Estimated by a model fitted to DFT

| crystal | symmetry | case | functional | result |
|---|---|---|---|---|
| ordered Hf<sub>0.5</sub>Zr<sub>0.5</sub>O<sub>2</sub> | Pc, no. 7 | Cd<sub>Hf</sub>–Li<sub>i</sub> complex, ordered arrangement of the alloy atoms | estimated HSE | pair binding energy (Cd<sub>Hf</sub>′′ + Li<sub>i</sub>′ → (Cd<sub>Hf</sub>–Li<sub>i</sub>)′′′, > 0 is attractive) 0.74 eV |
| 4H-carborundum | - | F<sub>C</sub>–Ni<sub>C</sub> complex | ML-HSE | pair binding energy (F<sub>C</sub><sup>•</sup> + Ni<sub>C</sub>′ → (F<sub>C</sub>–Ni<sub>C</sub>)<sup>×</sup>, > 0 is attractive) 1.88 eV |
| alpha-aluminum(III) oxide | - | F<sub>O</sub>–O<sub>i</sub> complex | ML-HSE | pair binding energy (F<sub>O</sub><sup>•</sup> + O<sub>i</sub>′′ → (F<sub>O</sub>–O<sub>i</sub>)′, > 0 is attractive) 2.13 eV |
| Si (elemental silicon) | - | Pd<sub>Si</sub>–Na<sub>i</sub> complex | ML-HSE | pair binding energy (Pd<sub>Si</sub><sup>×</sup> + Na<sub>i</sub><sup>•</sup> → (Pd<sub>Si</sub>–Na<sub>i</sub>)<sup>•</sup>, > 0 is attractive) 0.24 eV |